* Sr2SiO4 in No. 14, temperature: 300: ML-r2SCAN mean lattice thermal conductivity with one isotope of each element at 300 K by the Boltzmann equation in r2SCAN 1.9 W/(m K)